Surrogate-model predictions (not calculations)

Q: What does ML-r2SCAN give for Sc₁₂As₂C₃Se₄ (No. 65)?
A: The smallest principal value of unscreened ħω_p is 1.82 eV.

Q: What does ML-r²SCAN+rVV10 give for MgAlSb₂ (No. 123)?
A: The smallest principal value of unscreened ħω_p is 6.93 eV.